Output of a DFT surrogate for known or invented materials (not simulated directly).

Crystal; Method; Remark; Work of separation W_sep [J m-2]
RbLaS₂ (101̄4) deposited on GeSb₂Te₄ (0001); ML-r2SCAN+rVV10; this method failed a lab check; 0.3
Fm-3m ZrC(100) on Fm-3m InTe(110); ML-r2SCAN+rVV10; this method failed a lab check; 1.0
hexagonal NbN (101̄1) deposited on cubic CuI (110); ML-r2SCAN+rVV10; this method failed a lab check; 1.8
I41/a CaWO4(001) on I41/amd TbAsO4(100); ML-r2SCAN+rVV10; this method failed a lab check; 1.3
K₂MgH₄ (001) deposited on InP (111)A, coincidence cell 3; ML-r2SCAN+rVV10; this method failed a lab check; 0.7
Fm-3m ZrC(100) on P63/mmc WSe2(0001); ML-r2SCAN+rVV10; this method failed a lab check; 0.5
LaOF (101) deposited on ZnTe (110); ML-r2SCAN+rVV10; this method failed a lab check; 0.6
P-3m1 SrMg2As2(10-11) on Pm-3m ErMg(111); ML-r2SCAN+rVV10; this method failed a lab check; 1.5
Ir (100) deposited on TaBO₄ (110); ML-r2SCAN+rVV10; this method failed a lab check; 1.7
YCu₅ (101̄0) deposited on cubic C (110), coincidence cell 4; ML-r2SCAN+rVV10; this method failed a lab check; 3.7
WO₃ (001) deposited on SrS (100); ML-r2SCAN+rVV10; this method failed a lab check; 0.4
P-4m2 Ga2AsP(112) [zincblende (110)] on F-43m GaP(110); ML-r2SCAN+rVV10; this method failed a lab check; 2.1